Machine-learning estimates, not calculations

Compound, Space group, System, Functional, Migration barrier [eV]
Ge, Fd-3m, "Mo migration by the vacancy mechanism, diamond-cubic, on Ge's site, paired with a vacancy of Ge, charge +2", surrogate r²SCAN, 1.58